Surrogate-model predictions

Within surrogate HSE06, Cl at a C site paired with an extra, interstitial H atom in 3C-SiC (space group F-43m) is found to have a binding energy for Cl_C(+1) + H_i(+1) → Cl_C–H_i(+2) of 1.89 eV. Within surrogate HSE06, P replacing a Hf atom beside an In_Hf substitution in monoclinic HfO2 is found to have an energy released by the reaction In_Hf(-1) + P_Hf(+1) → In_Hf–P_Hf(0) of 0.52 eV.